Neural-network predictions for real and hypothetical materials (not first-principles results):

We ran ML-r2SCAN+rVV10 on a HfN(100) contact to 1L-MoSi2N4 and found that its work per unit area to rigidly separate the interface is 0.83 J m-2. When a Rh(111) contact to 1L-BiOCl is calculated with ML-r2SCAN+rVV10, the work per unit area to rigidly separate the interface is 0.57 J m-2. We ran ML-r2SCAN+rVV10 on an As(0001) contact to 1L-PtS2 and found that its work per unit area to rigidly separate the interface is 0.28 J m-2. When an In(001) contact to 1L-WSSe (S side down) is calculated with ML-r2SCAN+rVV10, the work per unit area to rigidly separate the interface is 0.39 J m-2. When a Pd(100) contact to 1L-ZrNCl is calculated with ML-r2SCAN+rVV10, the work per unit area to rigidly separate the interface is 0.57 J m-2. We ran ML-r2SCAN+rVV10 on a Td-MoTe2 contact to 1L-PtS2 and found that its work per unit area to rigidly separate the interface is 0.29 J m-2. When a Ni(111) contact to 1L-MoSe2 is calculated with ML-r2SCAN+rVV10, the work per unit area to rigidly separate the interface is 1.24 J m-2. We ran ML-r2SCAN+rVV10 on monolayer Sb2Te3 on Ti(0001) and found that its work per unit area to rigidly separate the interface is 4.03 J m-2.